Properties predicted by machine learning for possibly hypothetical materials:

triclinic Rb3RuCl6 (P-1) by ML-r2SCAN+rVV10 => E_coh 3.41 eV/atom
trigonal Zn14Bi3Sb2Pd10Pt21 (P3m1) by ML-r2SCAN+rVV10 => E_coh 4.54 eV/atom
hexagonal Pb2Zr4O9F2 (P6_3/m) by ML-r2SCAN+rVV10 => E_coh 6.65 eV/atom
trigonal LaTiTeO6 (P-31c) by ML-r2SCAN => E_coh 5.67 eV/atom
tetragonal Ca2IrAg8 (P4/mmm) by ML-r2SCAN => E_coh 3.17 eV/atom
orthorhombic Mg3Ti6Al12InGe2 (Cmmm) by ML-r2SCAN => E_coh 3.96 eV/atom
La3ZrTe4 (P-3m1) by ML-r2SCAN => E_coh 4.89 eV/atom
orthorhombic FrRbCd2BrI5 (Pmc2_1) by ML-r2SCAN+rVV10 => E_coh 2.49 eV/atom
Ac5YAs6 (C2/m) by ML-r2SCAN+rVV10 => E_coh 5.28 eV/atom
monoclinic Tc4Zn2Al5 (C2/m) by ML-r2SCAN => E_coh 4.50 eV/atom
trigonal Hf3In6Ag10Sn3 (P-3m1) by ML-r2SCAN => E_coh 3.33 eV/atom
rhombohedral Hf4Si2H6O9 (R-3m) by ML-r2SCAN => E_coh 5.88 eV/atom
orthorhombic BaIn (Cmcm) by ML-r2SCAN => E_coh 2.81 eV/atom
hexagonal BaAu2Sn (P6_3/mmc) by ML-r2SCAN => E_coh 3.65 eV/atom
triclinic BaLa3Co3NiC8 (P-1) by ML-r2SCAN+rVV10 => E_coh 6.24 eV/atom
monoclinic Sc4GeSeS2 (P2/m) by ML-r2SCAN+rVV10 => E_coh 5.52 eV/atom